* Ag2HfIrO5 (space group P63mc): ML-GGA-PBEsol bulk modulus 148 GPa
* In7SiCAs7S32 (space group P1): ML-r2SCAN+rVV10 bulk modulus 24.3 GPa
* triclinic SrSiTeO6 (space group P-1, no. 2): ML-r2SCAN+rVV10 bulk modulus 119 GPa
* hexagonal Ca7Sm7Hf21Sc3N36 (space group P63mc, no. 186): ML-r²SCAN bulk modulus 204 GPa
* orthorhombic IrAgGa4 (space group Cmmm, no. 65): ML-r²SCAN bulk modulus 105 GPa
* rhombohedral YMgSi2Hg2W4C2 (space group R-3m, no. 166): ML-r2SCAN+rVV10 bulk modulus 149 GPa
* La2Pt4Ge3Ga (space group P-4m2): ML-r²SCAN bulk modulus 135 GPa
* monoclinic Cu7Sn12Se6S8 (space group Cm, no. 8): ML-GGA-PBEsol bulk modulus 51.0 GPa
* hexagonal Ti2Al6MoW15 (space group P-6m2, no. 187): ML-r²SCAN bulk modulus 237 GPa
* tetragonal Mg4PtAg (space group I422, no. 97): ML-r²SCAN bulk modulus 68 GPa
* trigonal Ag2ZrS3 (space group P31m, no. 157): ML-r2SCAN+rVV10 bulk modulus 71 GPa
* triclinic Mn11TiSi24 (space group P-1, no. 2): ML-r²SCAN bulk modulus 186 GPa
* tetragonal Ir2Zn2Y (space group P4/mbm, no. 127): ML-r²SCAN bulk modulus 161 GPa
* rhombohedral lithium scandate (space group R-3m, no. 166): ML-r2SCAN+U bulk modulus 115 GPa
* tetragonal Nb4InBi (space group P4mm, no. 99): ML-r2SCAN+rVV10 bulk modulus 90 GPa
* tetragonal ordered BeS0.75Se0.25 (space group I-42m, no. 121): ML-r2SCAN+rVV10 bulk modulus 94 GPa
* monoclinic BaCaZn2F8 (space group C2/m, no. 12): ML-r2SCAN+U bulk modulus 54 GPa
* trigonal Co3Ni2Zn2Cu4 (space group P-3m1, no. 164): ML-GGA-PBEsol bulk modulus 184 GPa
* hexagonal Ba2Na4Fe4Bi3SbP3 (space group P-6, no. 174): ML-r²SCAN bulk modulus 36.7 GPa
* tetragonal CsTi2Ru4As2 (space group I4/mmm, no. 139): ML-r²SCAN bulk modulus 75 GPa
* V2CrPd (space group P21/m): ML-r²SCAN bulk modulus 136 GPa
* ScGa3N4 (space group Cmmm): ML-r²SCAN bulk modulus 224 GPa
* tetragonal BaMgIrB2 (space group P4/mmm, no. 123): ML-r²SCAN bulk modulus 91 GPa
* orthorhombic Ag3Mg2In3S8 (space group Pmm2, no. 25): ML-r²SCAN bulk modulus 60 GPa
* monoclinic TiV12NiGe5Mo (space group P21/c, no. 14): ML-r²SCAN bulk modulus 186 GPa
* triclinic Ni8Rh15ZrO32 (space group P1, no. 1): ML-r2SCAN+U bulk modulus 186 GPa
* tetragonal CsFe6P2 (space group P4/mmm, no. 123): ML-r²SCAN bulk modulus 62 GPa
* monoclinic Sr13Sc6Si8O (space group C2/m, no. 12): ML-r²SCAN bulk modulus 36.4 GPa
* monoclinic Hg5In2S8 (space group C2, no. 5): ML-r²SCAN bulk modulus 39.8 GPa
* rhombohedral CaAlPd3Ru (space group R3, no. 146): ML-r²SCAN bulk modulus 129 GPa
* tetragonal CuCo(BO3)2 (space group P4/mmm, no. 123): ML-r2SCAN+U bulk modulus 217 GPa
* SiGeP4 (space group Pbam): ML-r²SCAN bulk modulus 22.3 GPa